Estimated by a model fitted to DFT

At the estimated r2SCAN+rVV10 level, a film of trigonal MgI₂ (01-11) on orthorhombic Cs₂S₃ (010) shows a work of separation of 0.29 J m⁻².
At the estimated r2SCAN+rVV10 level, a film of orthorhombic CrB (010) on bcc K (100) shows a work of separation of 1.21 J m⁻².
According to estimated r2SCAN+rVV10, a film of Td-TaIrTe₄ (001) on rhombohedral SrSn₂As₂ (0001) has a work of separation of 0.36 J m⁻².
According to estimated r2SCAN+rVV10, Ca (111)/Y-terminated YB₂ (0001) (remark: this method has passed no lab check, and failed one on pairs that react) has a work of separation of 1.34 J m⁻².
At the estimated r2SCAN+rVV10 level, Fd-3m LaMg2(110) on P3121 Te(10-10) (remark: this method failed a lab check: work of separation) shows a work of separation of 2.64 J m⁻².
At the estimated r2SCAN+rVV10 level, a film of α-Ga (001) on fluorite ThO₂ (110) (remark: this method failed a lab check: work of separation) shows a work of separation of 0.88 J m⁻².
According to estimated r2SCAN+rVV10, R-3m Y2C(0001) on P63/mmc Tl(0001) has a work of separation of 1.96 J m⁻².
According to estimated r2SCAN+rVV10, P-3m1 NiTe2(0001) on Pnnm NiSb2(010) has a work of separation of 0.62 J m⁻².
At the estimated r2SCAN+rVV10 level, Na (110)/TiO2-terminated BaTiO₃ (001) (remark: this method failed a lab check: a work of adhesion's change between two substrates) shows a work of separation of 1.54 J m⁻².
According to estimated r2SCAN+rVV10, a film of rhombohedral Ga₃PO₇ (11-20) on fergusonite GdNbO₄ (110) has a work of separation of 1.89 J m⁻².
At the estimated r2SCAN+rVV10 level, a film of cubic LaRh₂ (111) on C15 ZrW₂ (111) shows a work of separation of 4.87 J m⁻².
According to estimated r2SCAN+rVV10, a film of hexagonal Ta₃AlC₂ (0001) on cubic SiC₂N₄ (111) (remark: this method failed a lab check: work of separation) has a work of separation of 1.96 J m⁻².
At the estimated r2SCAN+rVV10 level, P42/mnm MnF2(100) on P3121 GaPO4(0001) shows a work of separation of 0.93 J m⁻².
According to estimated r2SCAN+rVV10, Pm-3m SrMg(110) on P4/mbm V3B2(201) has a work of separation of 2.38 J m⁻².
According to estimated r2SCAN+rVV10, a film of trigonal MgAl₂C₂ (10-11) on rhombohedral MgCN₂ (01-12) has a work of separation of 0.98 J m⁻².
At the estimated r2SCAN+rVV10 level, Pm-3n W(110) on Pm-3m Ni3Si(100) shows a work of separation of 5.27 J m⁻².